Within ML-DFT-r2SCAN, the (010) surface of AlNbO4 (P2/c) is found to have an ionization energy of 7.53 eV.